ML estimates for possibly hypothetical materials (not simulated directly):

Within ML-r²SCAN, ScB$_2$/CdTe(110) is found to have an areal energy density of the interface of 1.1 J/m2.
Within ML-r²SCAN, NbRh$_3$/In$_2$AsP(001) is found to have an areal energy density of the interface of 0.4 J/m2.
Ag$_3$Sn/InAs(001) was studied in ML-r²SCAN, where its areal energy density of the interface equals 0.6 J/m2.
ZrPt$_3$/AlGaAs$_2$(001) was studied in ML-r²SCAN, where its areal energy density of the interface equals 0.8 J/m2.
Within ML-r²SCAN, CoSi$_2$/β-Ga$_2$O$_3$(001) is found to have an areal energy density of the interface of 1.4 J/m2.
Within ML-r²SCAN, Hf$_5$Sn$_3$/Ga$_2$AsP(001) is found to have an areal energy density of the interface of 0.0 J/m2.
Within ML-r²SCAN, PtPb$_4$/ZnS(001) is found to have an areal energy density of the interface of 0.7 J/m2.
Pt$_2$Sn$_3$/GaAs(001) was studied in ML-r²SCAN, where its areal energy density of the interface equals 0.8 J/m2.
HfMo$_2$/CdZnTe$_2$(110) was studied in ML-r²SCAN, where its areal energy density of the interface equals 0.9 J/m2.
Within ML-r²SCAN, HfPd$_3$/AlSb(110) is found to have an areal energy density of the interface of 0.7 J/m2.
Within ML-r²SCAN, Rh$_2$Ge/GaP(001) is found to have an areal energy density of the interface of 0.6 J/m2.
Within ML-r²SCAN, La$_5$Si$_3$/AlGaN$_2$(000-1) is found to have an areal energy density of the interface of 0.4 J/m2.
Within ML-r²SCAN, ScGa$_2$/InP(110) is found to have an areal energy density of the interface of 0.3 J/m2.
Hf2Ga on GaP(110) was studied in ML-r²SCAN, where its areal energy density of the interface equals 0.1 J/m2.
Within ML-r²SCAN, ErSi on In2AsP(001) is found to have an areal energy density of the interface of -0.4 J/m2.
NbB$_2$/InGaP$_2$(110) was studied in ML-r²SCAN, where its areal energy density of the interface equals 1.1 J/m2.